Approximate values from a learned model for materials that may not exist (not first-principles results)

In1 Pd2 S4 (space group Imma, orthorhombic) by ML-r2SCAN -> minimum unscreened plasma energy over polarizations 1.84 eV
Ru1 S3 Y4 (space group Cmmm, orthorhombic) by ML-r2SCAN -> minimum unscreened plasma energy over polarizations 2.71 eV
Mn1 Pd1 Ti1 (space group Pm-3m, cubic) by ML-r2SCAN -> minimum unscreened plasma energy over polarizations 3.83 eV
Nb2FeCo3 (space group P63/mmc) by ML-r2SCAN -> minimum unscreened plasma energy over polarizations 2.26 eV
Bi1 Ti1 Zn1 (space group Pmma, orthorhombic) by ML-r2SCAN+rVV10 -> minimum unscreened plasma energy over polarizations 1.46 eV
Au1 Mg1 Pd4 (space group R3c, rhombohedral) by ML-r2SCAN -> minimum unscreened plasma energy over polarizations 4.18 eV
B2 Fe1 Rh1 (space group Pmc2_1, orthorhombic) by ML-r2SCAN -> minimum unscreened plasma energy over polarizations 2.02 eV
Ni2PtSe4 (space group P-1) by ML-r2SCAN -> minimum unscreened plasma energy over polarizations 2.58 eV
Co5 Fe1 Tc3 W12 (space group P4/mmm, tetragonal) by ML-r2SCAN -> minimum unscreened plasma energy over polarizations 3.20 eV
Au1 Cu2 Ga5 La1 Pd19 (space group R3m, rhombohedral) by ML-r2SCAN -> minimum unscreened plasma energy over polarizations 2.91 eV
Ca2CuIn (space group Pnma) by ML-r2SCAN -> minimum unscreened plasma energy over polarizations 2.03 eV
Co42 Ge1 Ni2 Pd3 (space group P-4m2, tetragonal) by ML-r2SCAN -> minimum unscreened plasma energy over polarizations 5.06 eV
Fe2 Pd2 Zr7 (space group Imm2, orthorhombic) by ML-r2SCAN -> minimum unscreened plasma energy over polarizations 1.53 eV
CaPd2InZn (space group P4/nmm) by ML-r2SCAN -> minimum unscreened plasma energy over polarizations 4.79 eV
Ir4AgB3 (space group Pmmm) by ML-r2SCAN -> minimum unscreened plasma energy over polarizations 3.20 eV
YRh3GaB (space group P63mc) by ML-r2SCAN -> minimum unscreened plasma energy over polarizations 2.75 eV